Values estimated by a neural network for real and hypothetical materials (not calculations):

ML-r2SCAN+rVV10 gives tetragonal YSeS (I-4) an average phonon frequency ⟨ω⟩ of 167 1/cm.
ML-r2SCAN meta-GGA gives AgAlSnSe4 (Imma) an average phonon frequency ⟨ω⟩ of 150 1/cm.
ML-r2SCAN meta-GGA gives cubic Al$_{4}$MnCuTe$_{8}$ (F-43m) an average phonon frequency ⟨ω⟩ of 151 1/cm.
ML-r2SCAN meta-GGA gives rhombohedral IrCaMg$_{3}$O$_{6}$ (R-3c) an average phonon frequency ⟨ω⟩ of 354 1/cm.
ML-r2SCAN meta-GGA predicts that BaSrSiO4 (P212121) has an average phonon frequency ⟨ω⟩ of 363 1/cm.
ML-r2SCAN+rVV10 gives MnSc2Se4 (Fd-3m) an average phonon frequency ⟨ω⟩ of 161 1/cm.
ML-r2SCAN meta-GGA gives tetragonal Zn$_{4}$Ba (I4/mmm) an average phonon frequency ⟨ω⟩ of 107 1/cm.
ML-r2SCAN meta-GGA predicts that tetragonal Ga$_{3}$YN$_{4}$ (I4/mmm) has an average phonon frequency ⟨ω⟩ of 329 1/cm.
ML-r2SCAN+U predicts that Ag2MgFeF7 (Imma) has an average phonon frequency ⟨ω⟩ of 244 1/cm.
ML-r2SCAN meta-GGA gives ErIrZr5 (P4/mmm) an average phonon frequency ⟨ω⟩ of 125 1/cm.
ML-r2SCAN+U gives hexagonal radium oxide (P6$_{3}$mc) an average phonon frequency ⟨ω⟩ of 166 1/cm.
ML-r2SCAN+U+rVV10 predicts that monoclinic FeRbI$_{3}$ (C2/c) has an average phonon frequency ⟨ω⟩ of 79 1/cm.
ML-r2SCAN+U gives AgCoPtO4 (Imma) an average phonon frequency ⟨ω⟩ of 385 1/cm.
ML-r2SCAN meta-GGA gives rhombohedral Ni$_{9}$V$_{2}$Sr$_{3}$B$_{8}$ (R-3m) an average phonon frequency ⟨ω⟩ of 320 1/cm.
ML-r2SCAN meta-GGA predicts that rhombohedral Fe$_{2}$W$_{7}$Ca$_{3}$ (R-3m) has an average phonon frequency ⟨ω⟩ of 159 1/cm.
ML-r2SCAN+rVV10 gives orthorhombic Ba$_{4}$Sb$_{3}$P$_{2}$ (Imm2) an average phonon frequency ⟨ω⟩ of 115 1/cm.